At the ML-HSE06 level, La_Ca in Ca₃In₂Te₄ [P-3m1] (remark: further charges may be stable) shows a (+/0) CTL above the VBM of 0.73 eV.
At the ML-r2SCAN with HSE06 band edges level, interstitial Au in LiAuO2 [P21/c] (remark: further charges may be stable) shows a (+/0) CTL above the VBM of 2.28 eV.
At the ML-r2SCAN with HSE06 band edges level, C_P in Si₃PH₉ [P2₁/c] (remark: further charges may be stable) shows a (+/0) CTL above the VBM of 1.06 eV.
According to ML-HSE06, Pm_Ca in CaInGaO₄ [Cmcm] (remark: further charges may be stable; 4f levels left out) has a (+/0) CTL above the VBM of 3.40 eV.
At the ML-HSE06 level, Mn_Zr in zirconium oxide [P2₁/c] (remark: further charges may be stable) shows a (+/0) CTL above the VBM of 0.41 eV.
According to ML-HSE06, V_Te in Rb₃Tc₃Te₈Se₄ [I4₁/a] (remark: further charges may be stable) has a (+/0) CTL above the VBM of 0.44 eV.
According to ML-r2SCAN with HSE06 band edges, V_Pt in TiPtO₄ [Cmmm] (remark: further charges may be stable) has a (+/0) CTL above the VBM of 0.39 eV.
According to ML-DD-RSH-CAM, S_P in cadmium diphosphide [P4₃2₁2] (remark: further charges may be stable) has a (+/0) CTL above the VBM of 1.62 eV.
According to ML-HSE06, Fe on Hf's site in HfGe2O6 [C2/c] (remark: further charges may be stable) has a (+/0) CTL above the VBM of 0.87 eV.
At the ML-HSE06 level, V_Na in Na₃LaAs₂ [P-3m1] (remark: further charges may be stable) shows a (+/0) CTL above the VBM of 0.01 eV.
According to ML-HSE06, Cl_S in Ag₇TaS₆ [Pc] (remark: further charges may be stable) has a (+/0) CTL above the VBM of 1.69 eV.
According to ML-r2SCAN with HSE06 band edges, Yb_Mg in Mg₂SiS₄ [Pnma] (remark: further charges may be stable) has a (+/0) CTL above the VBM of 1.84 eV.